compound	space group	case	functional	result
WVTeS₃	P3m1	-	ML-r2SCAN+rVV10	volume-normalised absorption cross-section of a small spherical particle in water over 400–700 nm 7.72 μm²/μm³
C₁₇H₁₆Sb₂O	P1̄	-	ML-r2SCAN+rVV10 shifted to the HSE06 gap	n at 589 nm 1.96
SnAt₃O₆	R3̄	at 300 K	ML-r2SCAN+U	off-diagonal contribution to lattice thermal conductivity in percent 16.2
Cs₂BeBi₂C₄O₁₁	P1̄	at 300 K	ML-r2SCAN	cutoff frequency for 50% of the phonon heat transport 28.7 cm-1
ScRhSb	P6̄2m	-	ML-r2SCAN	volume-normalised absorption cross-section of a small spherical particle in water over 400–700 nm 10.8 μm²/μm³
Li₂Cd(N₃)₄	C2/m	-	ML-r2SCAN	average longitudinal optical (LO) phonon energy 37.6 meV
Ca₂CoCu₃	R3̄m	-	ML-r2SCAN	minimum unscreened ħω_p over polarizations 3.10 eV
iridium triphosphide	Im3̄	-	ML-r2SCAN	vibrational free energy at 298 K 33 meV atom⁻¹